{"compound": "PtCu4Si", "space_group": "C2/m, #12", "method": "ML-r2SCAN", "spin polarization P at the Fermi energy [%]": -1}
{"compound": "SrWMnAs2", "space_group": "I-4m2", "method": "ML-r2SCAN", "spin polarization P at the Fermi energy [%]": -20}
{"compound": "CeRh2Si2", "space_group": "I4/mmm, #139", "method": "ML-r2SCAN", "spin polarization P at the Fermi energy [%]": 27}
{"compound": "V2Ni9Pt", "space_group": "C2, #5", "method": "ML-r2SCAN", "spin polarization P at the Fermi energy [%]": -33}